Machine-learning estimates, not calculations

P63/mcm Zr5Al3C(10-10)/Pnnm PtGe2(110) | estimated r2SCAN+rVV10 | work per unit area to separate the interface into two free surfaces: 2.8 J m⁻²
Fm-3m Au(110)/P4/nmm BaHI(001) | estimated r2SCAN+rVV10 (remark: this method failed a lab check: work of separation) | work per unit area to separate the interface into two free surfaces: 0.5 J m⁻²